Output of a DFT surrogate for possibly hypothetical materials

At the ML-r2SCAN level, tetragonal Ba₂Ag₄Sb₃Ge [#115] shows an imaginary dielectric function ε2 (interband only) at 2 eV of 8.

According to ML-r2SCAN, rhombohedral LaMg₂Au₂Bi₂ [#166] has an imaginary dielectric function ε2 (interband only) at 2 eV of 20.

At the ML-r2SCAN level, orthorhombic Ta₆Al₅Pt [#71] shows an imaginary dielectric function ε2 (interband only) at 2 eV of 22.

At the ML-r2SCAN level, trigonal Ba₂RhPd [#164] shows an imaginary dielectric function ε2 (interband only) at 2 eV of 13.

At the ML-r2SCAN level, In5Ga2Al4 [P2/m] shows an imaginary dielectric function ε2 (interband only) at 2 eV of 19.

At the ML-r2SCAN level, tetragonal Zr₅NbS₄ [#123] shows an imaginary dielectric function ε2 (interband only) at 2 eV of 16.

According to ML-r2SCAN+rVV10, monoclinic Sb₃AsS₂ [#15] has an imaginary dielectric function ε2 (interband only) at 2 eV of 26.

According to ML-r2SCAN+rVV10, orthorhombic K₄Sc₆Ta₅Ti₃W₁₀N₂₉ [#38] has an imaginary dielectric function ε2 (interband only) at 2 eV of 10.

According to ML-r2SCAN, hexagonal CsGa₃F₉ [#191] has an imaginary dielectric function ε2 (interband only) at 2 eV of 0.13.

According to ML-r2SCAN, hexagonal BaRh₃Cu₂ [#191] has an imaginary dielectric function ε2 (interband only) at 2 eV of 22.

According to ML-r2SCAN, tetragonal LaSc₅Zn₄ [#123] has an imaginary dielectric function ε2 (interband only) at 2 eV of 17.

At the ML-r2SCAN level, cubic Co₂NiSi [#225] shows an imaginary dielectric function ε2 (interband only) at 2 eV of 19.

At the ML-r2SCAN+rVV10 level, tetragonal Ba₂YAg₃Bi₄ [#115] shows an imaginary dielectric function ε2 (interband only) at 2 eV of 14.

At the ML-r2SCAN level, orthorhombic FeZnGa₂ [#63] shows an imaginary dielectric function ε2 (interband only) at 2 eV of 30.

According to ML-r2SCAN, hexagonal Zr₅LaAs₃ [#193] has an imaginary dielectric function ε2 (interband only) at 2 eV of 19.

According to ML-r2SCAN, ZrCoAl3 [Pnma] has an imaginary dielectric function ε2 (interband only) at 2 eV of 17.

According to ML-r2SCAN, tetragonal Ta₅Ti₂Al₂Cu₂Pd₂ [#87] has an imaginary dielectric function ε2 (interband only) at 2 eV of 24.

At the ML-r2SCAN level, hexagonal LaPt₂In [#194] shows an imaginary dielectric function ε2 (interband only) at 2 eV of 9.

At the ML-r2SCAN level, tetragonal La₂Zn₃RuGa₄ [#139] shows an imaginary dielectric function ε2 (interband only) at 2 eV of 21.

According to ML-r2SCAN, Sc3SeS3 [Cc] has an imaginary dielectric function ε2 (interband only) at 2 eV of 1.0.

At the ML-r2SCAN level, tetragonal NiAgAs [#129] shows an imaginary dielectric function ε2 (interband only) at 2 eV of 14.

At the ML-r2SCAN level, hexagonal Pd₂Ni₅Si₂ [#187] shows an imaginary dielectric function ε2 (interband only) at 2 eV of 18.

At the ML-r2SCAN level, orthorhombic Ni₃Nb₃Sn₂ [#47] shows an imaginary dielectric function ε2 (interband only) at 2 eV of 23.

According to ML-r2SCAN, V3WRe8 [Immm] has an imaginary dielectric function ε2 (interband only) at 2 eV of 30.